Surrogate-model predictions

cubic ScPt3(110)/InSe(0001) [P63/mmc] interface / ML-r2SCAN+rVV10 (remark: this method failed a lab check: work of separation) / interface separation energy: 1.36 J/m²
tetragonal Ba2PbO4(110)/rhombohedral NaRhO2(0001) interface / ML-r2SCAN+rVV10 / interface separation energy: 1.06 J/m²
pyrochlore Bi2Ir2O7(111)/tetragonal Co2B(110) interface / ML-r2SCAN+rVV10 / interface separation energy: 3.22 J/m²
trigonal Ag2F(10-10)/TiO2(100) [P42/mnm] interface / ML-r2SCAN+rVV10 (remark: this method failed a lab check: work of separation) / interface separation energy: 0.97 J/m²